ML estimates for known or invented materials (not calculations):

When a two-layer CaBi2O4 slab is calculated with ML-r2SCAN+rVV10 (remark: this method failed a lab check), the work of separation is 0.364 J/m^2.